| Crystal | Symmetry | Case | Theory | Remark | Charge-state transition level (0/1−) under the CBM [eV] |
|---|---|---|---|---|---|
| tetragonal neodymium oxyfluoride | P4/nmm | antisite O on the F sublattice | ML-r2SCAN with HSE06 band edges | further charges may be stable; 4f levels left out | 5.09 |
| tetragonal Ag1 In1 Te4 Zn2 | I4̄2m | Li atom occupying a Zn lattice site | ML-r2SCAN+rVV10 with HSE06 band edges | further charges may be stable | 1.51 |
| orthorhombic Cu2 S3 Si1 | Cmc2₁ | B atom occupying a Si lattice site | ML-r2SCAN with HSE06 band edges | further charges may be stable | 2.24 |
| tetragonal Au1 N2 Tm1 | I4̄2d | antisite N on the Au sublattice | ML-HSE06 | further charges may be stable; 4f levels left out | 0.31 |
| YAl3(BO3)4 | R32 | N on O's site | ML-DD-RSH-CAM | further charges may be stable | 5.21 |
| ZrSiO4 | I41/amd | Nb on Zr's site | ML-HSE06 | further charges may be stable | 0.63 |
| monoclinic Ga4 S7 Sn1 | Pc | S vacancy defect | ML-r2SCAN with HSE06 band edges | further charges may be stable | 0.86 |
| tetragonal Cd3 Mg1 Te4 | I4̄2m | Ag atom occupying a Cd lattice site | ML-HSE06 | further charges may be stable | 1.74 |
| rhombohedral F6 Sn1 Sr1 | R3̄ | interstitial F | ML-HSE06 | further charges may be stable | 5.17 |
| IrP2 | P21/c | Ge on P's site | ML-r2SCAN with HSE06 band edges | further charges may be stable | 1.19 |
| CdGa4Sb4Se | R3m | C on Sb's site | ML-HSE06 | further charges may be stable | 0.77 |
| orthorhombic Cr2 P1 S10 | P2₁2₁2 | P vacancy defect | ML-HSE06 | further charges may be stable | 1.23 |
| cubic Cu6 Nb1 Ta1 Te8 | F4̄3m | H at an interstitial site | ML-HSE06 | further charges may be stable | 0.82 |
| Mg2P2O7 | C2/m | Co on Mg's site | ML-HSE06 | further charges may be stable | 1.84 |
| orthorhombic C₁₉H₂₀O | Cmc2₁ | Cl atom occupying an O lattice site | ML-HSE06 | further charges may be stable | 0.01 |
| BiIrS | P213 | As on S's site | ML-r2SCAN with HSE06 band edges | further charges may be stable | 1.40 |